Estimates from a network trained on simulations for possibly hypothetical materials:

ML-r²SCAN+U gives FeMn2O6Te [P1] (300 K) a percentage of the inverse lifetime of heat-carrying phonons due to four-phonon collisions of 6.
ML-r²SCAN+rVV10 predicts that Pb15ZrO17 [Pmm2] (at 300 K) has a percentage of the inverse lifetime of heat-carrying phonons due to four-phonon collisions of 9.
ML-r²SCAN+rVV10 predicts that BiCsSnTe3 [P21/m] (300 K) has a percentage of the inverse lifetime of heat-carrying phonons due to four-phonon collisions of 11.
ML-r2SCAN gives AlLu3O6 [R-3] (300 K) a percentage of the inverse lifetime of heat-carrying phonons due to four-phonon collisions of 2.2.